Calculated results with some random noise added

Q: What does approximate HSE06 give for Ti on Hf's site next to a vacancy of O in monoclinic HfO2 (space group P21/c)?
A: The binding energy (positive if they attract) (Ti_Hf(-1) + v_O(+1) → Ti_Hf–v_O(0)) is 0.83 eV.